Task: estimate the ML-r2SCAN meta-GGA result for Cs2AcReN4 (space group #82).
Answer: hole mass 3.08 m_e

Q: What does ML-r²SCAN+rVV10 give for NaMn2Cl5 (space group #140)?
A: The hole mass is 5.0 m_e.

Q: What does ML-r²SCAN+rVV10 give for Cs2AgLaCl6 (space group Fm-3m)?
A: The hole mass is 1.24 m_e.

Q: What does ML-r²SCAN+U give for ScAl3V4Ru4O20 (space group P21)?
A: The hole mass is 6.4 m_e.

Q: What does ML-r2SCAN meta-GGA give for Mg2TlNiO6 (space group #124)?
A: The hole mass is 2.51 m_e.

Task: estimate the ML-r²SCAN+U result for MnBrF (space group #11).
Answer: hole mass 2.02 m_e

Q: What does ML-r2SCAN meta-GGA give for NiMoO4 (space group #12)?
A: The hole mass is 4.5 m_e.

Task: estimate the ML-r²SCAN+rVV10 result for Ba6CeHf2S12 (space group #1).
Answer: hole mass 2.43 m_e

Q: What does ML-r²SCAN+rVV10 give for Ac2NbF11 (space group I41/acd)?
A: The hole mass is 7.2 m_e.

Task: estimate the ML-r²SCAN+rVV10 result for Ba10SnGe6S24 (space group Fdd2).
Answer: hole mass 5.8 m_e

Q: What does ML-r²SCAN+rVV10 give for SnGeSeS (space group Pmc21)?
A: The hole mass is 0.50 m_e.

Task: estimate the ML-r²SCAN+rVV10 result for Zn2TeSe (space group I-42d).
Answer: hole mass 0.57 m_e

Task: estimate the ML-r²SCAN+rVV10 result for Rb2LiFeBr6 (space group #225).
Answer: hole mass 1.35 m_e

Task: estimate the ML-r²SCAN+rVV10 result for C6H8CaO10S2 (space group #2).
Answer: hole mass 10.4 m_e

Q: What does ML-r²SCAN+rVV10 give for LaSiAsP2 (space group #33)?
A: The hole mass is 0.66 m_e.

Q: What does ML-r²SCAN+U give for PbW(SeO4)2 (space group #12)?
A: The hole mass is 2.90 m_e.

Task: estimate the ML-r2SCAN meta-GGA result for Sr4GeP4 (space group #137).
Answer: hole mass 1.02 m_e

Task: estimate the ML-r²SCAN+U result for Ba4NiNb10O30 (space group #5).
Answer: hole mass 5.1 m_e

Task: estimate the ML-r2SCAN meta-GGA result for CsK(BH4)2 (space group #166).
Answer: hole mass 4.3 m_e

Task: estimate the ML-r2SCAN meta-GGA result for CaTa4Rh2O14 (space group #227).
Answer: hole mass 3.7 m_e

Q: What does ML-r²SCAN+U give for Bi12MnO20 (space group #5)?
A: The hole mass is 8.2 m_e.

Q: What does ML-r2SCAN meta-GGA give for tetragonal Lu2Ge2O7?
A: The hole mass is 13.3 m_e.

Task: estimate the ML-r2SCAN meta-GGA result for MgAgScSe3 (space group #11).
Answer: hole mass 0.64 m_e

Task: estimate the ML-r²SCAN+rVV10 result for MgSn24S53 (space group #5).
Answer: hole mass 3.9 m_e